Machine-learning estimates, not calculations

estimated HSE06 run on m-ZrO2, Sc substituting for Zr as a nearest neighbour of a single W atom replacing Zr finished: binding energy evaluated at the host's own trapped hole's level = 0.05 eV
estimated HSE06 run on bixbyite In2O3, Mn interstitial beside Ti replacing an In atom finished: energy released by the reaction Ti_In(+1) + Mn_i(0) → Ti_In–Mn_i(+1) = 0.17 eV
estimated HSE06 run on α-quartz SiO2 (P3221), Na on Si's site next to Se on O's site finished: neutral-state association energy = 4.94 eV
ML-HSE06 run on HfO2 (Pca21), N on O's site next to interstitial Cu finished: binding energy (positive if they attract) (N_O(+1) + Cu_i(+2) → N_O–Cu_i(+3)) = 0.08 eV
ML-predicted HSE06 run on wurtzite GaN, Ge_Ga-Mn_i pair finished: neutral binding energy = 0.14 eV
ML-predicted HSE06 run on zinc-blende GaP, indium substituting for gallium next to a H_i interstitial finished: binding energy (positive if they attract) (Fermi level at mid-gap) = 0.09 eV
surrogate HSE06 run on alpha-Al2O3, complex of Mn at an interstitial site and the O_i defect at nearest-neighbour separation finished: complex binding energy for total charge +2 = 0.76 eV
estimated HSE06 run on HfZrO4 (Pc), C_Zr-Re_Zr pair, an ordered alloy finished: binding energy of the pair in charge state +4 = 0.5 eV
surrogate HSE06 run on zinc-blende GaAs (F-43m), complex of substitutional Si on the As sublattice and substitutional Y on the Ga sublattice finished: defect-pair binding energy for Si_As(-1) + Y_Ga(0) → Si_As–Y_Ga(-1) = -0.12 eV
ML-predicted HSE06 run on zircon (ZrSiO4), one Na atom in an interstitial position immediately neighbouring substitutional N on the O site finished: stabilization energy of the pair in N_O(-1) + Na_i(-1) → N_O–Na_i(-2) = 0 eV
estimated HSE06 run on Ge-I, substitutional Te on the Ge site paired with Cl occupying one Ge site at nearest-neighbour distance finished: binding energy in the neutral charge state = 1.99 eV
ML-HSE06 run on hexagonal La2O3, Mg_La-Re_La pair finished: binding energy with the Fermi level at the conduction band's bottom = -0.2 eV
ML-estimated HSE06 run on zinc-blende ZnS, nearest-neighbor pair of a H interstitial and Ti substituting for Zn finished: binding energy associated with Ti_Zn(0) + H_i(+1) → Ti_Zn–H_i(+1) = 0.91 eV
ML-estimated HSE06 run on w-AlN, Ni_i interstitial beside a Mg_Al substitution finished: charge-neutral pair binding energy = 2.86 eV
surrogate HSE06 run on Cu2O (Pn-3m), first-neighbour pair formed by the Na-on-Cu substitution and As substituting for Cu finished: binding energy (positive if they attract) (between neutral defects) = 0.23 eV
estimated HSE06 run on cubic InP (F-43m), Ge on In's site next to Si on In's site finished: association energy for Ge_In(+1) + Si_In(+1) → Ge_In–Si_In(+2) = -0.34 eV
surrogate HSE06 run on rhombohedral perovskite LaAlO3, lutetium substituting for lanthanum paired with lutetium on the lanthanum site finished: binding energy (positive if they attract) (Lu_La(0) + Lu_La(0) → Lu_La–Lu_La(0)) = -0.01 eV
ML-HSE06 run on zincite (ZnO), Si replacing a Zn atom beside La replacing a Zn atom finished: neutral complex dissociation energy = -0.81 eV
ML-estimated HSE06 run on tetragonal GeO2, tin substituting for germanium next to strontium at a germanium site finished: neutral complex dissociation energy = 0.12 eV
estimated HSE06 run on wurtzite BeO (P63mc), B on Be's site next to In on Be's site finished: binding energy (positive if they attract) (B_Be(+1) + In_Be(-1) → B_Be–In_Be(0)) = 1.81 eV
ML-HSE06 run on zinc-blende AlAs, one C atom in an interstitial position with the Ga-on-Al substitution as its nearest neighbour finished: Fermi-level-dependent binding energy at the valence band's top = 0.19 eV
ML-predicted HSE06 run on BN (F-43m), complex of C at a N site and a Hf atom occupying a B site finished: fixed-charge binding energy (q = 0) = 0.83 eV
ML-predicted HSE06 run on CuAu-I ordered InGaAs2, Ti occupying one In site with a single As interstitial as its nearest neighbour, an ordered alloy finished: charge-conserving binding energy for Ti_In(+1) + As_i(+1) + e⁻ → Ti_In–As_i(+1) = 0.33 eV
ML-HSE06 run on diamond (C), Li_i interstitial beside interstitial H finished: binding energy for E_F pinned at mid-gap = 1.81 eV